# Values estimated by a neural network for known or invented materials

[ML-r2SCAN meta-GGA] AgTaO3 (P4/mbm), (201) surface, from the bulk band edges: ionization potential = 6.3 eV
[ML-r2SCAN+U+rVV10] NaZr2VF11 (C2/m, #12), (31-2)-oriented surface, from the bulk band edges: ionization potential = 4.8 eV
[ML-HSE06 hybrid DFT] SrTi(PO4)2 (C2/m, #12), (100)-oriented surface, from the bulk band edges: ionization potential = 10.3 eV
[ML-HSE06 hybrid DFT] LaAgOSe (P4/nmm), (001) surface, from the bulk band edges: ionization potential = 5.5 eV
[ML-HSE06 hybrid DFT] Ba3Dy6As8P4O42 (R3m, #160), (10-14)-oriented surface, from the bulk band edges (remark: 4f levels left out): ionization potential = 7.8 eV
[ML-r2SCAN meta-GGA] K3PS4 (P-42_1c, #114), (101)-oriented surface, from the bulk band edges: ionization potential = 4.3 eV
[ML-HSE06 hybrid DFT] NaBrO3 (R-3c, #167), (0001)-oriented surface, from the bulk band edges: ionization potential = 7.0 eV
[ML-HSE06 hybrid DFT] Ba3Al12S20 (Pmn2_1, #31), (010)-oriented surface, from the bulk band edges: ionization potential = 5.9 eV
[ML-HSE06 hybrid DFT] CsK5Mg6F18 (C2/m, #12), (10-1)-oriented surface, from the bulk band edges: ionization potential = 8.8 eV
[ML-HSE06 hybrid DFT] Zr2TiNi4O10 (P-1, #2), (001)-oriented surface, from the bulk band edges: ionization potential = 6.7 eV
[ML-HSE06 hybrid DFT] Zn2Ti3O8 (C2/m, #12), (111)-oriented surface, from the bulk band edges: ionization potential = 8.1 eV
[ML-r2SCAN+U] BaCoFeF7 (P2/c), (001) surface, from the bulk band edges: ionization potential = 6.7 eV
[ML-HSE06 hybrid DFT] BaVO2(PO4) (P2_1/c, #14), (011)-oriented surface, from the bulk band edges: ionization potential = 8.1 eV
[ML-HSE06 hybrid DFT] NiAl2HfO6 (R3, #146), (01-12)-oriented surface, from the bulk band edges: ionization potential = 7.1 eV
[ML-HSE06 hybrid DFT] GeNF (P21/c), (100) surface, from the bulk band edges: ionization potential = 9.6 eV
[ML-HSE06 hybrid DFT] TiNb2O7 (C2/m, #12), (001)-oriented surface, from the bulk band edges: ionization potential = 8.5 eV
[ML-r2SCAN meta-GGA] thorite (ThSiO4), (101)-oriented surface, from the bulk band edges: ionization potential = 5.2 eV
[ML-r2SCAN meta-GGA] zircon-type CaCrO4, (100)-oriented surface, from the bulk band edges: ionization potential = 7.9 eV
[ML-r2SCAN meta-GGA] C14H12N2O (P-1, #2), (10-2)-oriented surface, from the bulk band edges: ionization potential = 5.3 eV
[ML-HSE06 hybrid DFT] K2MnCl4 (I4/mmm, #139), (001)-oriented surface, from the bulk band edges: ionization potential = 6.3 eV
[ML-HSE06 hybrid DFT] Na4Ge2S5 (P-1, #2), (100)-oriented surface, from the bulk band edges: ionization potential = 5.5 eV
[ML-r2SCAN+rVV10] Na3SiTe3 (P2_1/c, #14), (010)-oriented surface, from the bulk band edges: ionization potential = 4.5 eV
[ML-r2SCAN meta-GGA] Mg3NiSi4P8 (C2, #5), (11-1)-oriented surface, from the bulk band edges: ionization potential = 5.3 eV
[ML-r2SCAN+rVV10] Sr2SiTe2Se2 (P21/m), (10-1) surface, from the bulk band edges: ionization potential = 4.2 eV